According to ML-r2SCAN on a learned potential's paths, oxygen vacancy migration in rhombohedral In6MoO12 in R-3, no. 148 (ion charge: -2, path: the easiest) has a migration energy ΔE_m of 0.88 eV.

At the ML-r2SCAN on a learned potential's paths level, La migration by the interstitial mechanism in LaSi3As5 in Pnma (path: the easiest) shows a migration energy ΔE_m of 1.30 eV.